{"formula": "Y3V2Au2", "sg": "P-1", "xc": "ML-r2SCAN", "CIELAB lightness L*": 78}
{"formula": "Li2Co3NbO8", "sg": "P4332", "case": "neutral O vacancy", "xc": "ML-r²SCAN+rVV10", "total magnetic moment difference (cell with one vacancy minus perfect cell) [μ_B]": 0.00}
{"formula": "CrBa₂Y", "sg": "P4/mmm", "xc": "ML-r2SCAN", "bulk-to-shear modulus ratio": 1.7}
{"formula": "Lu2NbMn", "sg": "P4/mmm", "xc": "ML-r2SCAN", "R at the reflectance dip [%]": 44}
{"formula": "Na₃La₂Si₂As₂P₅", "sg": "I-4m2", "case": "(100) facet", "xc": "ML-r2SCAN", "estimated Eg(surface) [eV]": 0.6}
{"formula": "Mg₂HgZn₂Te₅", "sg": "I-4m2", "case": "(112) facet", "xc": "ML-r²SCAN+rVV10", "estimated Eg(surface) [eV]": 1.4}
{"formula": "La₄Y₁₂Tm₃BSe₄S₈", "sg": "P2/m", "xc": "ML-r²SCAN+rVV10", "Poisson ratio": 0.25}
{"formula": "Ba₄CuIr₅", "sg": "P4/mmm", "xc": "ML-r2SCAN", "ρ0λ along the best axis [×10⁻¹⁶ Ω m²]": 12}